ML-r²SCAN+rVV10 with HSE06 band edges gives R-3c AlF3(01-12) on I41/a CaMoO4(112) a barrier height for holes going from AlF3 to CaMoO4 of -2.67 eV.
ML-r²SCAN+rVV10 with HSE06 band edges predicts that the Fm-3m CrN(100)/C2/m Sc2Si2O7(110) interface has a barrier height for holes going from CrN to Sc2Si2O7 of 3.44 eV.
ML-r²SCAN+rVV10 with HSE06 band edges predicts that the Cmcm BaZnOS(011)/Fm-3m CdF2(111) interface has a barrier height for holes going from BaZnOS to CdF2 of 4.14 eV.
ML-r²SCAN+rVV10 with HSE06 band edges predicts that the Fd-3m ZnAl2S4(110)/Pnma GeS(001) interface has a barrier height for holes going from ZnAl2S4 to GeS of -1.80 eV.
ML-r²SCAN+rVV10 with HSE06 band edges predicts that the P-3m1 MgBr2(0001)/P-3m1 Pd3P2S8(0001) interface has a barrier height for holes going from MgBr2 to Pd3P2S8 of -0.76 eV.
ML-r²SCAN+rVV10 with HSE06 band edges gives the Fm-3m K2Te(111)/Fd-3m La2Hf2O7(110) interface a barrier height for holes going from K2Te to La2Hf2O7 of 2.37 eV.
ML-r²SCAN+rVV10 with HSE06 band edges gives I4/mmm SrO2(001) on Fd-3m Si(110) a barrier height for holes going from SrO2 to Si of -0.91 eV.
ML-r²SCAN+rVV10 with HSE06 band edges gives the Pm-3m KZnF3(100)/I-42d CuInSe2(101) interface a barrier height for holes going from KZnF3 to CuInSe2 of -3.07 eV.
ML-r²SCAN+rVV10 with HSE06 band edges gives Pbcm PbO(100) on R-3m CaGa2As2(10-14) a barrier height for holes going from PbO to CaGa2As2 of -2.89 eV.
ML-r²SCAN+rVV10 with HSE06 band edges predicts that the Fm-3m SrO(100)/Fm-3m BaF2(111) interface has a barrier height for holes going from SrO to BaF2 of 3.92 eV.
ML-r²SCAN+rVV10 with HSE06 band edges predicts that R-3m GeSb2Te4(0001) on R-3m NaYS2(10-14) has a barrier height for holes going from GeSb2Te4 to NaYS2 of 1.14 eV.
ML-r²SCAN+rVV10 with HSE06 band edges predicts that the Pnma SrZnO2(001)/R-3m NiBr2(0001) interface has a barrier height for holes going from SrZnO2 to NiBr2 of 0.79 eV.